Estimates, from a fitted model

Keep in mind that the ML-estimated high-frequency dielectric constant of Sb3Ru is 22.
Furthermore, In2.085Se1.2S1.8 exhibits an ML-estimated high-frequency dielectric constant of 5.2.
OK so lead titanium oxide (Pb2Ti2O7) has an ML-estimated high-frequency relative permittivity of 5.4.